Neural-network predictions for possibly hypothetical materials (not first-principles results).

Crystal & Space group & System & Functional & Remark & Result \\
\hline
Os$_3$La on top of a-Al$_2$O$_3$ & - & - & ML-r2SCAN & a learned potential made the glass & unrelaxed work of separation 2.0 J/m² \\
CaMg$_2$As$_2$ (0001)/CoCr$_2$O$_4$ (110) stack & - & - & ML-r2SCAN+rVV10 with HSE06 band edges & - & valence offset (film less substrate) 1.7 eV \\
PdS$_2$ monolayer/NiAl (110) interface & - & - & ML-r2SCAN+rVV10 & - & unrelaxed work of separation 1.7 J/m² \\
Al$_2$Mo$_3$C & P4$_1$32, No. 213 & (221) slab & ML-r2SCAN & - & surface energy 2.3 J/m2 \\
AlInP$_2$ (112) [zincblende (110)]/AgGaS$_2$ (101) & - & - & ML-r2SCAN+rVV10 & this method failed a lab check & work of separation 0.9 J/m² \\
Ti$_7$Cd$_{16}$SiO$_{32}$ & C2/m, No. 12 & (021) slab & ML-r2SCAN & - & surface energy 1.0 J/m2 \\
VIr$_3$ on top of InGaP$_2$ (001) & - & - & ML-r2SCAN & - & interface energy 0.8 J/m² \\
Pd$_{12}$Mn$_3$Cr & P4/mmm, No. 123 & - & ML-r2SCAN & - & phonon-limited resistivity at 300 K 19 μΩ cm \\
Hf$_3$TiV$_5$Ge$_3$Pt$_{12}$ & I4/mmm, No. 139 & - & ML-r2SCAN & - & plasma frequency 2.4 eV \\
elemental gallium & P6$_3$/mmc, No. 194 & dilute As impurity & ML-r2SCAN & - & heat of solution from its element 0.4 eV \\
yttrium platinum antimonide & F$\bar{4}$3m, No. 216 & O-for-Sb substitution & ML-r2SCAN with HSE06 band edges & further charges may be stable & transition level above valence band (0/-1) 0.2 eV \\
Pt$_9$PdSc$_2$ & Pmmn, No. 59 & - & ML-r2SCAN & - & shear modulus 79 GPa \\